Surrogate-model predictions

According to estimated r2SCAN+rVV10, a film of P4_2/mnm manganese(II) fluoride (100) on P-3m1 zirconium disulfide (0001) has a work of separation W_sep of 0.27 J/m2.